crystal; method; remark; refractive index at 633 nm
amorphous Ti₀.₅₈Nb₀.₃₄Si₀.₀₈O₂.₁₇; ML-r2SCAN with HSE06's shift; "a learned potential made the glass; this method failed a lab check"; 2.259
amorphous B63C28N9 at 1.921 g/cm³; ML-r2SCAN with HSE06's shift; "a learned potential made the glass; this method failed a lab check"; 2.76
amorphous Si₀.₉₂Nb₀.₀₈O₂.₀₄; ML-r2SCAN with HSE06's shift; "a learned potential made the glass; this method failed a lab check"; 1.506
amorphous La₀.₆₄Ge₀.₂₃Mg₀.₁₃O₁.₅₅; ML-r2SCAN with HSE06's shift; "a learned potential made the glass; this method failed a lab check"; 1.980
amorphous Zr40Si36Hf24 oxide; ML-r2SCAN with HSE06's shift; "a learned potential made the glass; this method failed a lab check"; 1.905
amorphous Si64La27Al9 oxynitride with 48% N; ML-r2SCAN with HSE06's shift; "a learned potential made the glass; this method failed a lab check"; 1.948
amorphous Zr₀.₅₃Mg₀.₄₇O₁.₅₃; ML-r2SCAN with HSE06's shift; "a learned potential made the glass; this method failed a lab check"; 2.003
amorphous In₀.₆₃Si₀.₂₉Zn₀.₀₈O₁.₆₀₅; ML-r2SCAN with HSE06's shift; "a learned potential made the glass; this method failed a lab check"; 1.904
amorphous Al₀.₅₉Sc₀.₃₂Lu₀.₀₉O₁.₅; ML-r2SCAN with HSE06's shift; "a learned potential made the glass; this method failed a lab check"; 1.840
amorphous Hf₀.₄₆Ta₀.₂₇La₀.₂₇O₂; ML-r2SCAN with HSE06's shift; "a learned potential made the glass; this method failed a lab check"; 2.082
amorphous BiCaOxNy (Bi:Ca = 77:23, O:N = 40:60); ML-r2SCAN with HSE06's shift; "a learned potential made the glass; this method failed a lab check"; 2.453
amorphous Fe85B15 oxide; ML-r2SCAN with HSE06's shift; "a learned potential made the glass; this method failed a lab check"; 2.014